Machine-learning estimates for real and hypothetical materials

We ran ML-r2SCAN+rVV10 on ScTiH4 (R-3m) and found that its plasma frequency is 2.11 eV. When LaGdRuO6 (P-31c) is calculated with ML-DFT-r2SCAN, the plasma frequency is 1.04 eV.